Values estimated by a neural network.

ML-DFT-r2SCAN predicts that a neutral zirconium monovacancy in ZrW2N4 in Pnnm, no. 58 (Zr-rich limit) has a formation enthalpy of 5.41 eV.